Learned estimates of DFT results (not first-principles results).

We ran ML-RPBE on the (111) facet of Sc2Ni3Zn (Fmmm) and found that its adsorption energy of COOH calculated with the RPBE functional is -1.6 eV.
We ran an ML model of the study of adsorption in HSE06 (starting from r2SCAN's structures) on the (100) surface of FeTiTaO6 (C2/m) and found that its energy of adsorption of NH3 from the Heyd–Scuseria–Ernzerhof (HSE06) functional is -1.1 eV.